At the ML-HSE06 level, the (001) surface plane of TcSbO<sub>2</sub>F<sub>8</sub> (P2<sub>1</sub>/c, No. 14) (from the bulk band edges) shows an ionization potential of 11.43 eV.

At the ML-r²SCAN level, amorphous hafnium-nickel-aluminum alloy (58 at.% Hf, 29 at.% Ni and 13 at.% Al) (remark: a learned potential made the glass) shows a density of 11.88 g/cm³.

According to ML-r²SCAN, copper dissolved at low concentration in Al (aluminum) has an E<sub>sol</sub> relative to the pure solute element of -0.09 eV.

At the ML-r²SCAN+rVV10 level, amorphous strontium-arsenic-sulfur (27 at.% Sr, 12 at.% As and 61 at.% S) (remark: a learned potential made the glass) shows a density of 3.71 g/cm³.

According to ML-r²SCAN, IrNaS<sub>2</sub> (R3m, No. 160) (remark: without LO-TO splitting) has a highest phonon wavenumber at q = 0 (without LO–TO splitting) of 356 1/cm.

According to ML-r²SCAN with HSE06 band edges, Be on diamond(111) (remark: this method failed a lab check) has a Φ<sub>Bn</sub> of 4.51 eV.

According to an ML model of a dielectric-dependent hybrid with spin–orbit coupling, PbZr0.25Ti0.75O3/LaScO3 on La0.5Y0.5Ga0.5Sc0.5O3(001) (remark: this method failed a lab check) has a barrier height for electrons going from PbZr<sub>0.25</sub>Ti<sub>0.75</sub>O<sub>3</sub> to LaScO<sub>3</sub> of 2.83 eV.

At the ML-r²SCAN+rVV10 level, RhCuP<sub>2</sub>Se<sub>6</sub> (2L) (remark: this method failed a lab check) shows a separation energy per unit area of 0.294 J m⁻².

At the ML-r²SCAN level, Mo<sub>2</sub>CaSr<sub>2</sub>N<sub>6</sub> (Imm2, No. 44) (at 300 K) shows an isotopically pure lattice thermal conductivity of 5.2 W/mK.

At the ML-r²SCAN+rVV10 level, amorphous In82Ge12Zn6 oxide (remark: a learned potential made the glass) shows a Young's modulus (Y) of 104 GPa.

According to ML-PBEsol with spin–orbit coupling, Ga<sub>4</sub>PdSc (Cmcm, No. 63) has an electrical resistivity at 300 K of 27.9 μΩ cm.

At the ML-r²SCAN+rVV10 level, In<sub>2</sub>SbSeS (P-3m1, No. 164) shows a bulk modulus B<sub>0</sub> of 28.9 GPa.

At the ML-rev-vdW-DF2 level, Zr4GaC2S (P-6m2) shows a formation enthalpy of -1.16 eV/atom.

According to ML-r²SCAN+rVV10 with HSE06 band edges, BAs(110) (F-43m) on top of BaGeO<sub>3</sub>(001) (P2<sub>1</sub>2<sub>1</sub>2<sub>1</sub>) has a barrier height for holes going from BAs to BaGeO<sub>3</sub> of 3.85 eV.

According to ML-r²SCAN, sulfur dissolved at low concentration in Cu (copper) has an E<sub>sol</sub> relative to the pure solute element of 0.70 eV.

According to ML-HSE06, Ra2Ni2Cu3CoO12 (Pm) has a predicted band gap E<sub>g</sub> of 0.48 eV.